ML-r2SCAN gives SrPdIn5 (P4/mmm) a ħω of the lowest plasmon of 11 eV.
ML-r2SCAN predicts that tetragonal intermetallic CoPd4Rh5 (P4/mmm) has a saturation magnetisation μ_0M_s of 0.51 T.